Predictions of a model fitted to DFT:

CaAlGeN3 [P21, No. 4]
functional: ML-DFT (r2SCAN)
electronic dielectric constant: 4.73

Zn2(SO4)(TeO3) [P21/c, No. 14]
functional: ML-DFT (r2SCAN)
electronic dielectric constant: 3.35

Tl2Mg2O5 [Ima2, No. 46]
functional: ML-hybrid DFT (HSE06)
electronic dielectric constant: 4.48

BaLuHO2 [P3221]
functional: ML-r²SCANh
electronic dielectric constant: 3.86

SrMgCuAs2O8 [C2/c, No. 15]
functional: ML-hybrid DFT (HSE06)
electronic dielectric constant: 3.09

NaGa2AgTe2Se2 [Pnma, No. 62]
functional: ML-hybrid DFT (HSE06)
electronic dielectric constant: 6.60

BaZrO4 [P-3, No. 147]
functional: ML-hybrid DFT (HSE06)
electronic dielectric constant: 3.36

NiGeIrO6 [P-31c, No. 163]
functional: ML-r²SCAN+U and HSE06
electronic dielectric constant: 8.5

Mn11Cd4SnTe16 [I-42m, No. 121]
functional: ML-DFT (r2SCAN)
r2SCAN electronic dielectric constant: 7.75

CaSrTi2O6 [P4/mmm]
functional: ML-r²SCANh
electronic dielectric constant: 5.31

CaLaMgOsO6 [Pc, No. 7]
functional: ML-hybrid DFT (HSE06)
electronic dielectric constant: 4.60

LiBaZr2F11 [I4/m, No. 87]
functional: ML-DFT (r2SCAN)
electronic dielectric constant: 2.47

Cs3NaCr2O8 [P-3m1, No. 164]
functional: ML-DFT (r2SCAN)
electronic dielectric constant: 2.83

C3H6S4 [P21/c, No. 14]
functional: ML-hybrid DFT (HSE06)
electronic dielectric constant: 3.32

BaCaPI [R3m]
functional: ML-DFT (r2SCAN)
r2SCAN electronic dielectric constant: 5.49

Mg2SiS4 [I-42m, No. 121]
functional: ML-DFT (r2SCAN)
r2SCAN electronic dielectric constant: 3.92

Mg2Zn15Cd3Se20 [Cm]
functional: ML-DFT (r2SCAN)
r2SCAN electronic dielectric constant: 6.11

TiNbSbO6 [P-1, No. 2]
functional: ML-DFT (r2SCAN)
electronic dielectric constant: 5.83

Pb2CdO2Br2 [C2/m, No. 12]
functional: ML-DFT (r2SCAN)
r2SCAN electronic dielectric constant: 4.96

Ba3CaHf4O12 [Im-3m, No. 229]
functional: ML-DFT (r2SCAN)
electronic dielectric constant: 4.26

LaO(OH) [P21/m, No. 11]
functional: ML-DFT (r2SCAN)
r2SCAN electronic dielectric constant: 3.65

Rb3InIrF9 [Pmn21, No. 31]
functional: ML-DFT (r2SCAN)
electronic dielectric constant: 2.31

Ba2GeO5 [I4mm, No. 107]
functional: ML-hybrid DFT (HSE06)
electronic dielectric constant: 3.04

BaAg2O4 [I41/a, No. 88]
functional: ML-DFT (r2SCAN)
electronic dielectric constant: 7.18

Li5NCl2 [R-3m]
functional: ML-DFT (r2SCAN)
electronic dielectric constant: 3.38

KBe2PH2 [Cmcm, No. 63]
functional: ML-DFT (r2SCAN)
r2SCAN electronic dielectric constant: 3.94

Sn(NO3)4 [P21/c, No. 14]
functional: ML-DFT (r2SCAN)
r2SCAN electronic dielectric constant: 2.50

Ga4GeSb2Se [I-42m, No. 121]
functional: ML-DFT (r2SCAN)
r2SCAN electronic dielectric constant: 14.5

AlSc(CN2)N [R3m, No. 160]
functional: ML-DFT (r2SCAN)
r2SCAN electronic dielectric constant: 5.47

CsTa3MoO11 [P21/m, No. 11]
functional: ML-DFT (r2SCAN)
electronic dielectric constant: 4.25

BaAl4S7 [Pmn21, No. 31]
functional: ML-hybrid DFT (HSE06)
electronic dielectric constant: 4.42

Ba4BiAsO [Cmcm, No. 63]
functional: ML-r²SCAN and r²SCAN+rVV10
electronic dielectric constant: 8.1